Properties predicted by machine learning for materials that may not exist

According to ML-r2SCAN, Ti3InO in Imma, no. 74 has a plasma frequency of 2.07 eV. According to ML-r2SCAN+rVV10, amorphous Si0.37S0.32As0.24Ge0.07 (remark: a learned potential made the glass) has a formation energy per atom of -0.20 eV/atom. According to ML-r2SCAN with HSE06 band edges, Zn on Ga's site in Zn6Ga2O9 in P-31m (in the growth that favours it most) (remark: further charges may be stable) has a formation energy ΔE_f with the Fermi level at the center of the bandgap of 0.77 eV. According to ML-HSE06 + SOC, GaAs0.8125Sb0.1875/GaP0.6875Sb0.3125 on Si0.5Ge0.5(001) (remark: this method failed a lab check) has an electron barrier from GaAs0.8125Sb0.1875 into GaP0.6875Sb0.3125 of 0.23 eV. According to ML-r2SCAN, La4Ga4PdRh5 in Cmmm has a plasma frequency of 3.01 eV. At the ML-r2SCAN+rVV10 level, amorphous silicon boron zirconium calcium oxynitride (Si0.51B0.25Zr0.17Ca0.07O0.722N0.722) (remark: a learned potential made the glass) shows a volumetric mass density of 3.13 g/cm^3. According to an ML model of the study of a defect (r2SCAN, against HSE06's band edges), a Zr substitutional on Lu (Zr_Lu) in Lu3BiS6 in Ia-3, no. 206 (remark: further charges may be stable) has a defect formation energy (DFE) with E_F at the center of the band gap, under defect-favoring growth conditions of 0.04 eV. At the ML-r2SCAN level, KBaRhH6 in F-43m, no. 216 shows an estimated band gap of 3.25 eV. At the ML-r2SCAN+rVV10 with HSE06 band edges level, a Cd-site vacancy (V_Cd) in CdSiP2 chalcopyrite (at the allowed chemical potentials that minimize its formation energy) (remark: further charges may be stable) shows a formation energy ΔE_f with the Fermi level at the center of the bandgap of 1.62 eV. At the ML-DD-RSH-CAM level, a Li substitutional on Sr (Li_Sr) in double perovskite Sr2YSbO6 (remark: further charges may be stable) shows an ε(0/+) − E_v of 1.56 eV. According to ML-r2SCAN, Ti4MoCr3 in P4/mmm, no. 123 has an estimated band gap of 0.00 eV. At the ML-r2SCAN+rVV10 level, a bilayer of TaIrTe4 (remark: this method failed a lab check) shows an ideal work of separation of 0.353 J/m2. At the ML-r2SCAN+rVV10 level, BaSr2Ag6Ge3O12 in P-1, no. 2 shows a modulus of rigidity (G) of 21.8 GPa. According to ML-r2SCAN, the (100) face of BaNiAs in P21/c, no. 14 has an OH adsorption energy (r2SCAN) of -1.62 eV. At the ML-r2SCAN level, Ag2ScGaS4 in I-4, no. 82 shows a hole effective mass of 2.53 m0. At the ML-r2SCAN+U level, La2FeO5 in Pnma (at 300 K) shows an isotopically pure lattice thermal conductivity of 2.47 W m-1 K-1. According to ML-r2SCAN+rVV10, RbAgIn2Te4 in P-1, no. 2 has a κ_L (avg., isotopically pure, 300 K, r2SCAN-BTE) of 0.44 W m-1 K-1. At the ML-PBEsol level, the (001) surface of W2Fe in I4/mmm shows an E_vac − E_F of 4.40 eV. At the ML-r2SCAN level, a neutral Ni-site vacancy (V_Ni) in Ni20Al3B6 in P-62m, no. 189 (Ni-rich chemical potentials) shows an E_f of 1.06 eV. According to ML-DD-RSH-CAM, a Nd substitutional on Ca (Nd_Ca) in CaYInO4 in Pca21, no. 29 (remark: further charges may be stable; 4f levels left out) has an ε(-/0) − E_v of 5.63 eV. According to ML-r2SCAN+rVV10, Na9SiO13 in P-1 has a bulk elastic modulus of 50.2 GPa. At the ML-r2SCAN+rVV10 and HSE06 level, CuAu2F12 in P-1 shows an electronic dielectric constant of 3.03. At the ML-r2SCAN level, the (110) face of La3Mg2Ag in Cmmm, no. 65 shows a surface formation energy of 0.87 J/m2. At the ML-r2SCAN level, a neutral Eu-site vacancy (V_Eu) in EuZnSi in Pnma, no. 62 (Eu-rich chemical potentials) shows an E_f of 2.77 eV.